{"formula": "crystalline Ti3Mo on amorphous SiO2", "xc": "ML-r²SCAN", "remark": "a learned potential made the glass; this method failed a lab check", "Φm,eff [eV]": 3.76}
{"formula": "Hf3Pt/ZrO2, with 4.5 O/nm² at the interface", "xc": "ML-r²SCAN", "remark": "a learned potential made the glass; this method failed a lab check", "Φm,eff [eV]": 3.58}
{"formula": "Sb3Ta/Al2O3, with 2 O/nm² at the interface", "xc": "ML-r²SCAN", "remark": "a learned potential made the glass; this method failed a lab check", "Φm,eff [eV]": 4.84}
{"formula": "Ir3Ru/HfO2", "xc": "ML-r²SCAN", "remark": "a learned potential made the glass; this method failed a lab check", "Φm,eff [eV]": 4.66}
{"formula": "NiSi3/SiO2", "xc": "ML-r²SCAN", "remark": "a learned potential made the glass; this method failed a lab check", "Φm,eff [eV]": 4.25}
{"formula": "largely disordered PtY on amorphous HfO2 with 2 O/nm² between them", "xc": "ML-r²SCAN", "remark": "a learned potential made the glass; this method failed a lab check", "Φm,eff [eV]": 3.51}
{"formula": "largely disordered Ca3Ir/HfO2", "xc": "ML-r²SCAN", "remark": "a learned potential made the glass; this method failed a lab check", "Φm,eff [eV]": 3.31}
{"formula": "largely disordered Sr3Ir/ZrO2", "xc": "ML-r²SCAN", "remark": "a learned potential made the glass; this method failed a lab check", "Φm,eff [eV]": 3.49}
{"formula": "crystalline TaRuN2/HfSiO4", "xc": "ML-r²SCAN", "remark": "a learned potential made the glass; this method failed a lab check", "Φm,eff [eV]": 4.97}
{"formula": "CaRu/ZrO2", "xc": "ML-r²SCAN", "remark": "a learned potential made the glass; this method failed a lab check", "Φm,eff [eV]": 3.57}
{"formula": "crystalline ScTiN2/ZrO2, with 7 O/nm² at the interface", "xc": "ML-r²SCAN", "remark": "a learned potential made the glass; this method failed a lab check", "Φm,eff [eV]": 3.57}
{"formula": "Zr3In on amorphous HfO2", "xc": "ML-r²SCAN", "remark": "a learned potential made the glass; this method failed a lab check", "Φm,eff [eV]": 3.52}
{"formula": "largely disordered CaCr/ZrO2", "xc": "ML-r²SCAN", "remark": "a learned potential made the glass; this method failed a lab check", "Φm,eff [eV]": 3.52}
{"formula": "W3Zr/HfSiO4, with 2 O/nm² at the interface", "xc": "ML-r²SCAN", "remark": "a learned potential made the glass; this method failed a lab check", "Φm,eff [eV]": 4.18}
{"formula": "Al3Ga/Al2O3", "xc": "ML-r²SCAN", "remark": "a learned potential made the glass; this method failed a lab check", "Φm,eff [eV]": 3.70}
{"formula": "PtRh/SiO2", "xc": "ML-r²SCAN", "remark": "a learned potential made the glass; this method failed a lab check", "Φm,eff [eV]": 4.90}
{"formula": "Mg3W/ZrO2", "xc": "ML-r²SCAN", "remark": "a learned potential made the glass; this method failed a lab check", "Φm,eff [eV]": 3.54}
{"formula": "FeZr on amorphous ZrO2", "xc": "ML-r²SCAN", "remark": "a learned potential made the glass; this method failed a lab check", "Φm,eff [eV]": 3.70}
{"formula": "Tc3Pb/ZrO2", "xc": "ML-r²SCAN", "remark": "a learned potential made the glass; this method failed a lab check", "Φm,eff [eV]": 4.32}
{"formula": "crystalline AlZrC2/HfSiO4", "xc": "ML-r²SCAN", "remark": "a learned potential made the glass; this method failed a lab check", "Φm,eff [eV]": 3.88}
{"formula": "crystalline PbWN2/SiO2", "xc": "ML-r²SCAN", "remark": "a learned potential made the glass; this method failed a lab check", "Φm,eff [eV]": 4.03}
{"formula": "CrHf/ZrO2", "xc": "ML-r²SCAN", "remark": "a learned potential made the glass; this method failed a lab check", "Φm,eff [eV]": 3.72}
{"formula": "Ta3Pb on amorphous HfO2", "xc": "ML-r²SCAN", "remark": "a learned potential made the glass; this method failed a lab check", "Φm,eff [eV]": 4.04}
{"formula": "PdSi/ZrO2", "xc": "ML-r²SCAN", "remark": "a learned potential made the glass; this method failed a lab check", "Φm,eff [eV]": 4.06}
{"formula": "AlAu/ZrO2, with 4.5 O/nm² at the interface", "xc": "ML-r²SCAN", "remark": "a learned potential made the glass; this method failed a lab check", "Φm,eff [eV]": 3.85}
{"formula": "crystalline VZrN2/ZrO2", "xc": "ML-r²SCAN", "remark": "a learned potential made the glass; this method failed a lab check", "Φm,eff [eV]": 3.54}
{"formula": "crystalline CoZn on amorphous Al2O3 with 2 O/nm² between them", "xc": "ML-r²SCAN", "remark": "a learned potential made the glass; this method failed a lab check", "Φm,eff [eV]": 4.80}
{"formula": "largely disordered RuFe/HfO2", "xc": "ML-r²SCAN", "remark": "a learned potential made the glass; this method failed a lab check", "Φm,eff [eV]": 4.42}
{"formula": "Mo3Au/HfSiO4, with 7 O/nm² at the interface", "xc": "ML-r²SCAN", "remark": "a learned potential made the glass; this method failed a lab check", "Φm,eff [eV]": 5.10}
{"formula": "Ir3Co/ZrO2", "xc": "ML-r²SCAN", "remark": "a learned potential made the glass; this method failed a lab check", "Φm,eff [eV]": 4.79}
{"formula": "CoRh/ZrO2, with 7 O/nm² at the interface", "xc": "ML-r²SCAN", "remark": "a learned potential made the glass; this method failed a lab check", "Φm,eff [eV]": 5.57}
{"formula": "Fe3Co/SiO2", "xc": "ML-r²SCAN", "remark": "a learned potential made the glass; this method failed a lab check", "Φm,eff [eV]": 4.18}